Provenance: each value below was estimated by a machine-learned model emulating the named method, and none was calculated or measured. Some random noise has been added.

The binding energy that ML-predicted HSE06 assigns to La at a site normally held by Ti next to La on the Ti sublattice in rutile TiO2 (remark: all defects neutral) is -0.5 eV.
This section concerns a defect pair in SnO with a single C interstitial next to a single O vacancy, whose pairing energy (isolated neutral defects minus neutral pair, positive if bound) in ML-predicted HSE06 is 1.59 eV.
The value we adopt for the ML-predicted HSE06 defect-pair binding energy (all species neutral, positive for attraction) of B at a site normally held by W next to Cd occupying one W site in monolayer WSe2 is about 1.5 eV.
Based on ML-predicted HSE06, the binding energy (separated minus paired, all defects neutral) for the nearest-neighbour pair of the C_O substitutional defect and the Li interstitial in GeO2 (P42/mnm) is estimated at 1.88 eV.
Estimated binding energy (energy released when two neutral defects form a neutral pair) for an extra Ru atom between lattice sites next to Ni at a site normally held by W in bulk 2H-WS2 (ML-predicted HSE06): 3.0 eV.
In the case of a pair of adjacent defects in Ga2O3 (C2/m) comprising an extra Ta atom between lattice sites and a vacancy left by a missing O atom, the defect binding energy (pair and separate parts all uncharged, positive means bound) from ML-predicted HSE06 is 1.4 eV.
Result for the first-neighbour pair formed by a single Ba atom replacing Al and a single Ni interstitial in LaAlO3, ML-predicted HSE06 level, neutral-state binding energy: 4.3 eV.
We consider an interstitial Fe atom and a single Si atom replacing Ti on neighbouring sites in rutile TiO2, for which the ML-predicted HSE06 binding energy (separated minus paired, all defects neutral) is 0.76 eV.
The entry for zinc-blende CdTe with the Fe_Cd substitutional defect sitting right next to a vacant Te site records the ML-predicted HSE06 binding energy (drop in energy from two distant neutral defects to one neutral pair) as 0.36 eV.
